Estimated by a model fitted to DFT

At the ML-HSE06 level, Mg on Si's site next to Ta on Si's site in β-Si3N4 (P63/m) shows a binding energy for neutral defects (positive means attraction) of 4.18 eV.
According to ML-predicted HSE06, Fe on Hf's site next to interstitial H in HfO2 (Pca21) has a binding energy for (Fe_Hf–H_i)′ formed from Fe_Hf′′ + H_i^{•} (positive means attraction) of 0.96 eV.
At the estimated HSE06 level, Sb on Hf's site next to a vacancy of O in HfZrO4 (Pc) (an ordered alloy) shows a binding energy for (Sb_Hf–V_O)′ formed from Sb_Hf′ + V_O^{×} (positive means attraction) of 1.11 eV.
At the surrogate HSE06 level, In_C–Pt_Si in 4H-SiC (P6_3mc) shows a binding energy for neutral defects (positive means attraction) of 1.65 eV.
According to estimated HSE06, Zn_Al–N_i in AlN has a binding energy for Fermi energy at mid-gap (positive means attraction) of 0.42 eV.
According to estimated HSE06, Li_Ga–P_As in GaAs has a binding energy for (Li_Ga–P_As)′′ formed from Li_Ga′′ + P_As^{×} (positive means attraction) of 0.16 eV.
According to ML-estimated HSE06, Ti_La–H_i in hexagonal La2O3 has a binding energy for (Ti_La–H_i)^{••} formed from Ti_La^{•} + H_i^{•} (positive means attraction) of 0.5 eV.
According to surrogate HSE06, Nb_Zr–Ta_Zr in baddeleyite (ZrO2) has a binding energy for (Nb_Zr–Ta_Zr)^{•} formed from Nb_Zr^{×} + Ta_Zr^{•} (positive means attraction) of 0.06 eV.
At the ML-HSE06 level, Li_Si–K_i in α-quartz SiO2 shows a binding energy for (Li_Si–K_i)^{•} formed from Li_Si^{×} + K_i^{•} (positive means attraction) of 1.83 eV.
At the ML-HSE06 level, Mn on C's site next to Mn on C's site in C (Fd-3m) shows a binding energy for neutral defects (positive means attraction) of 2.66 eV.
At the surrogate HSE06 level, Ba on Ga's site next to Li on Ga's site in wurtzite GaN (P63mc) shows a binding energy for (Ba_Ga–Li_Ga)^{•} formed from Ba_Ga^{•} + Li_Ga^{×} (positive means attraction) of 2.17 eV.
According to ML-predicted HSE06, Co_i–Ni_i in wurtzite BeO (P6_3mc) has a binding energy for (Co_i–Ni_i)^{•••} formed from Co_i^{••} + Ni_i^{•} (positive means attraction) of -1.27 eV.